Within ML-r2SCAN+rVV10, the (20-1) surface of Sr2In3PaSe6 [C2/m] is found to have a surface energy of 0.34 J/m².
Si0.96875Ge0.03125/Si0.59375Ge0.40625 on GaAs(001) was studied in ML-HSE06 with spin–orbit coupling (remark: this method failed a lab check), where its electron barrier from the first layer into the second equals 0.32 eV.
Within ML-r2SCAN with hybrid band edges, In₂AsP covered by a-AlDyO₃ (remark: a learned potential made the glass; this method failed a lab check; 4f levels left out) is found to have an electron barrier of 3.07 eV.
SrHo₂S₄ [Pnma] was studied in ML-r2SCAN, where its electron effective mass equals 0.53 electron masses.
BaGdYF₈ [C2/c] was studied in ML-r2SCAN, where its electron effective mass equals 45 electron masses.
the P6₃mc ZnO(101̄0)/C2/c NdVO₄(010) interface was studied in ML-r2SCAN+rVV10 (remark: this method failed a lab check), where its work of separation equals 1.14 J/m².
Within ML-r2SCAN+rVV10, Rb₂N₃ [Fdd2] is found to have an estimated band gap of 0.00 eV.
a Pt(111) contact to 1L GeSe was studied in ML-r2SCAN+rVV10 with HSE06 band edges (remark: this method failed a lab check), where its electron barrier equals 1.04 eV.
Fm-3m KF(100) on Fm-3m Li3Sb(100) was studied in ML-r2SCAN+rVV10 (remark: this method failed a lab check), where its work of separation equals 0.64 J/m².
Within ML-HSE06, TlTaO₂Br₂ [Amm2] is found to have an estimated band gap of 2.97 eV.
Within ML-r2SCAN+rVV10, Ca₆Mg₂As₂Po₅ [R3̄m] is found to have a bulk modulus of 40.3 GPa.
Sr₂SnSe₅ [P2₁2₁2] was studied in ML-HSE06, where its estimated band gap equals 1.48 eV.